# Properties predicted by machine learning for known or invented materials (not simulated directly)

crystal, space group, theory, density [g/cm³]
intermetallic NiMo, "P21/m, no. 11", ML-DFT-r2SCAN, 10.0